Machine-learning estimates, not calculations

| formula | space group | system | functional | result |
|---|---|---|---|---|
| monoclinic hafnium dioxide | P2_1/c, No. 14 | Mg-Be pair (Mg(Hf)–Be(Hf)) | surrogate hybrid DFT (HSE06) | complex binding energy (energy released on pairing) for neutral pair from neutral constituents 1.46 eV |
| wurtzite gallium(III) nitride | - | Re-As pair (Re(Ga)–As(Ga)) | surrogate hybrid DFT (HSE06) | complex binding energy (energy released on pairing) for As(Ga) (q = 0) + Re(Ga) (q = +1) ⇌ (As(Ga)-Re(Ga)) (q = +1) 0.84 eV |
| 4H-carborundum | - | Li-Ga pair (Li(Si)–Ga(Si)) | ML-estimated hybrid DFT (HSE06) | complex binding energy (energy released on pairing) for neutral pair from neutral constituents 0.41 eV |
| zinc blende cadmium(II) telluride | F-43m, No. 216 | Be-Br pair (Be(i)–Br(Te)) | ML-predicted hybrid DFT (HSE06) | complex binding energy (energy released on pairing) for E_F = E_v + E_g/2 -0.57 eV |
| bixbyite indium sesquioxide | Ia-3, No. 206 | O-Ag pair (O(In)–Ag(In)) | ML-estimated hybrid DFT (HSE06) | complex binding energy (energy released on pairing) for Ag(In) (q = 0) + O(In) (q = +2) ⇌ (Ag(In)-O(In)) (q = +2) 0.99 eV |
| C (carbon) | Fd-3m, No. 227 | Li-O pair (Li(i)–O(C)) | surrogate hybrid DFT (HSE06) | complex binding energy (energy released on pairing) for neutral pair from neutral constituents 4.55 eV |
| β-trisilicon tetranitride | P6_3/m, No. 176 | O-Fe pair (O(i)–Fe(Si)) | surrogate hybrid DFT (HSE06) | complex binding energy (energy released on pairing) for E_F = E_v + E_g/2 -0.2 eV |
| HfZrO4 | Pc | Al on Hf's site next to Zn on Hf's site, an ordered alloy | ML-estimated hybrid DFT (HSE06) | complex binding energy (energy released on pairing) for Al(Hf) (q = -1) + Zn(Hf) (q = -4) ⇌ (Al(Hf)-Zn(Hf)) (q = -5) 0 eV |
| theta-aluminium oxide | C2/m, No. 12 | Sn-Br pair (Sn(Al)–Br(O)) | ML-predicted hybrid DFT (HSE06) | complex binding energy (energy released on pairing) for Br(O) (q = +1) + Sn(Al) (q = +1) ⇌ (Br(O)-Sn(Al)) (q = +2) -0.57 eV |
| zinc blende ZnS | - | H-Ga pair (H(i)–Ga(Zn)) | estimated hybrid DFT (HSE06) | complex binding energy (energy released on pairing) for neutral pair from neutral constituents 2.56 eV |
| HfSiO4 | I41/amd | Nb on Si's site next to S on O's site | ML-hybrid DFT (HSE06) | complex binding energy (energy released on pairing) for Nb(Si) (q = -1) + S(O) (q = -1) ⇌ (Nb(Si)-S(O)) (q = -2) 0.98 eV |
| c-elemental silicon | - | Ni-Cl pair (Ni(i)–Cl(Si)) | ML-estimated hybrid DFT (HSE06) | complex binding energy (energy released on pairing) for E_F = E_v + E_g/2 0.45 eV |
| sinoite (disilicon dinitride oxide) | - | Mn-F pair (Mn(Si)–F(O)) | estimated hybrid DFT (HSE06) | complex binding energy (energy released on pairing) for F(O) (q = -1) + Mn(Si) (q = -2) ⇌ (F(O)-Mn(Si)) (q = -3) -0.39 eV |
| bromellite (beryllia) | - | N-B pair (N(O)–B(Be)) | ML-hybrid DFT (HSE06) | complex binding energy (energy released on pairing) for B(Be) (q = +1) + N(O) (q = -1) ⇌ (B(Be)-N(O)) (q = 0) 2.09 eV |
| alpha-quartz germanium oxide | P3_121, No. 152 | Zn-Ga pair (Zn(Ge)–Ga(Ge)) | ML-predicted hybrid DFT (HSE06) | complex binding energy (energy released on pairing) for neutral pair from neutral constituents 1.15 eV |
| zinc blende gallium(III) arsenide | F-43m, No. 216 | Mn-Se pair (Mn(i)–Se(As)) | ML-predicted hybrid DFT (HSE06) | complex binding energy (energy released on pairing) for Se(As) (q = +1) + Mn(i) (q = +1) ⇌ (Se(As)-Mn(i)) (q = +2) -0.24 eV |
| hexagonal lanthanum(III) oxide | - | Sn-F pair (Sn(La)–F(O)) | ML-estimated hybrid DFT (HSE06) | complex binding energy (energy released on pairing) for F(O) (q = +1) + Sn(La) (q = +1) ⇌ (F(O)-Sn(La)) (q = +2) 0.1 eV |
| InGaZnO4 (indium gallium zinc oxide) | P2/m, No. 10 | Fe-Na pair (Fe(i)–Na(In)), ordered alloy | ML-estimated hybrid DFT (HSE06) | complex binding energy (energy released on pairing) for neutral pair from neutral constituents 5.4 eV |
| α-germanium | - | O-Ag pair (O(i)–Ag(Ge)) | estimated hybrid DFT (HSE06) | complex binding energy (energy released on pairing) for Ag(Ge) (q = 0) + O(i) (q = 0) ⇌ (Ag(Ge)-O(i)) (q = 0) 0.41 eV |
| β-gallia | C2/m, No. 12 | N-Mg pair (N(i)–Mg(Ga)) | surrogate hybrid DFT (HSE06) | complex binding energy (energy released on pairing) for E_F = E_v + E_g/2 0.79 eV |
| ZrSiO4 | I41/amd | Be on Zr's site next to interstitial H | ML-estimated hybrid DFT (HSE06) | complex binding energy (energy released on pairing) for Be(Zr) (q = 0) + H(i) (q = +1) ⇌ (Be(Zr)-H(i)) (q = +1) 1.2 eV |
| wurtzite aluminium nitride | - | Cl-Be pair (Cl(i)–Be(Al)) | ML-estimated hybrid DFT (HSE06) | complex binding energy (energy released on pairing) for Be(Al) (q = 0) + Cl(i) (q = +1) ⇌ (Be(Al)-Cl(i)) (q = +1) 1.27 eV |
| α-quartz silicon dioxide | P3_221, No. 154 | Cr-Li pair (Cr(i)–Li(Si)) | surrogate hybrid DFT (HSE06) | complex binding energy (energy released on pairing) for Li(Si) (q = -3) + Cr(i) (q = 0) ⇌ (Li(Si)-Cr(i)) (q = -3) 1.31 eV |
| B4 zinc(II) oxide | - | vacancy-Ge pair (Va(Zn)–Ge(Zn)) | estimated hybrid DFT (HSE06) | complex binding energy (energy released on pairing) for neutral pair from neutral constituents 5.2 eV |